Machine-learning estimates, not calculations

Pbam Ru5Si3(110) on P-4m2 AlInP2(100) [zincblende (110)] by ML-predicted r2SCAN+rVV10 (remark: this method failed a lab check: work of separation) => work per unit area to separate the interface into two free surfaces 3.1 J/m^2
orthorhombic ScGe<sub>2</sub>(010)/tetragonal Cu<sub>2</sub>CdSnS<sub>4</sub>(001) by ML-predicted r2SCAN+rVV10 (remark: this method failed a lab check: work of separation) => work per unit area to separate the interface into two free surfaces 1.61 J/m^2